Estimates, from a fitted model

We note that Bi1 Cl6 Cs2 Rb1 has an ML-estimated elastic constant C12 of 6.3 GPa.
We note that Cl3 In1 (C2/m, #12) has an ML-estimated melting temperature T_m of 625 K.
We note that Co1 F10 H16 O8 W2 has an ML-estimated atomic volume Ω of 9.6 Å³.
We note that LiBiSe2 has an ML-estimated forbidden gap of 0.03 electronvolts.
We note that Hf2 O8 Pd1 Sr2 has an ML-estimated dielectric constant of 22.
We note that Ca1 Ce1 Se3 has an ML-estimated forbidden gap of 1.80 electronvolts.
We note that La4N2S1.14O1.86 [Pnnm] has an ML-estimated heat conductivity of 1.70 W/(m K).
We note that Na1 O10 Sb3 V2 has an ML-estimated refraction index of 2.07.